Properties predicted by machine learning for possibly hypothetical materials (not first-principles results)

We ran ML-r²SCAN with HSE06 band edges on ruthenium dioxide/AlGaN2(000-1) (remark: this method failed a lab check) and found that its electron Schottky barrier is 3.13 eV. When cobalt aluminide/zinc oxide (000-1) is calculated with ML-r²SCAN with HSE06 band edges (remark: this method failed a lab check), the electron Schottky barrier is -0.08 eV. When Nb3Pb on α-Ga2O3(11-20) is calculated with ML-r²SCAN with HSE06 band edges (remark: this method failed a lab check), the electron Schottky barrier is 0.50 eV. When CaBi2/SiGe(110) is calculated with ML-r²SCAN with HSE06 band edges (remark: this method failed a lab check), the electron Schottky barrier is 0.81 eV. We ran ML-r²SCAN with HSE06 band edges on europium disilicide/InGaP2(110) (remark: this method failed a lab check) and found that its electron Schottky barrier is 0.79 eV. We ran ML-r²SCAN with HSE06 band edges on Pd2B/germanium(111) (remark: this method failed a lab check) and found that its electron Schottky barrier is 0.64 eV. We ran ML-r²SCAN with HSE06 band edges on V3Pt/AlGaN2(000-1) (remark: this method failed a lab check) and found that its electron Schottky barrier is 1.97 eV. When Ti5Ge3 on 3C-SiC(110) is calculated with ML-r²SCAN with HSE06 band edges (remark: this method failed a lab check), the electron Schottky barrier is 0.38 eV.